Machine-learning estimates, not calculations

Formula  Symmetry  System  Functional  Remark  Result
monoclinic HfO2  P21/c  Sn on Hf's site next to interstitial N  ML-predicted HSE06  shallow levels aren't counted  +1/-1 thermodynamic level below the CBM 3.13 eV
corundum (Al2O3)  -  Cu at an interstitial site next to F occupying one O site  estimated HSE06  shallow levels aren't counted  +3/+2 thermodynamic level (from VBM) 2.27 eV